Approximate values from a learned model for real and hypothetical materials (not first-principles results).

Calculations on In7V24BO72 in P-1 with ML-r2SCAN yield a formation energy from the elements of -2.4 eV atom⁻¹.